Rough figures, taken from calculations and perturbed at random

approximate hybrid DFT (HSE06) gives the In_Sn–In_Sn center in rutile stannic oxide a transition level below conduction band (0/-1) of 1.78 eV.
approximate hybrid DFT (HSE06) predicts that the Vac_As–Vac_Al center in zinc-blende aluminum arsenide (F-43m, #216) has a transition level below conduction band (+1/0) of 1.07 eV.
approximate hybrid DFT (HSE06) gives the N_O–Al_Mg center in rock-salt magnesia (remark: Al_Mg–N_O(+4) may not be converged) a transition level below conduction band (+4/+2) of 6.27 eV.
approximate hybrid DFT (HSE06) gives Mo on W's site next to a vacancy of Se in 2H-WSe2 (P63/mmc) a transition level below conduction band (0/-1) of 0.35 eV.
approximate hybrid DFT (HSE06) predicts that the Y_Ge–F_O center in hexagonal germania (remark: the host may rearrange around F_O–Y_Ge(+2)) has a transition level below conduction band (+2/+1) of 4.92 eV.
approximate hybrid DFT (HSE06) predicts that the Ca_Al–Be_Al center in w-aluminum nitride has a transition level below conduction band (-1/-2) of 3.52 eV.